# Estimates from a network trained on simulations for known or invented materials (not first-principles results)

| compound | symmetry | case | functional | remark | result |
|---|---|---|---|---|---|
| CuNbO₃ (copper niobium oxide) | R3c | V(O) | ML-DD-RSH-CAM | further charges may be stable | E(+/0) - E_VBM 1.8 eV |
| Mg (0001)/SnSe₂ monolayer | - | - | ML-r2SCAN+rVV10 with HSE06 band edges | this method failed a lab check | Schottky barrier Φn 0.1 eV |
| Nb₆WPb intermetallic | Pm3̄ | (111)-oriented surface | ML-r2SCAN | - | electron work function 3.7 eV |
| RhFe₂N₃ (rhodium iron nitride) | Imm2 | - | ML-r2SCAN | - | formation energy from the elements 0.0 eV atom⁻¹ |
| BeMnTiS₄ (beryllium manganese titanium sulfide) | Imma | (100)-oriented surface | ML-r2SCAN | - | γ_surf 0.5 J m-2 |
| SnVO₃F | C2/m | - | ML-r2SCAN+rVV10 | - | formation energy from the elements -2.4 eV atom⁻¹ |
| CuFeO₂ (copper iron oxide) | P6₃/mmc | C(O) | ML-HSE06 | further charges may be stable | E(0/-) - E_VBM 1.1 eV |
| Nb₂ScSn intermetallic | I4/mmm | (112)-oriented surface | ML-r2SCAN | - | electron work function 4.1 eV |
| amorphous Al85Ba15 oxide | - | - | ML-r2SCAN+rVV10 | a learned potential made the glass | Young's modulus 109 GPa |
| β-In0.25Ga1.75O3/β-Al1.25Ga0.75O3 on β-Al1.5Ga0.5O3(001) | - | - | an ML model of a dielectric-dependent hybrid + SOC | this method failed a lab check | band offset CBM(second layer) − CBM(first layer) 1.5 eV |
| Mn₄ZnSnC₂ (manganese zinc tin carbide) | P6̄m2 | one zinc and one manganese atom with their lattice sites swapped, charge: 0 | ML-r2SCAN | - | antisite pair formation energy (nearby sites) 1.2 eV |
| amorphous Ge47Se53 | - | - | ML-HSE06 | a learned potential made the glass | predicted bandgap without tail states 1.9 eV |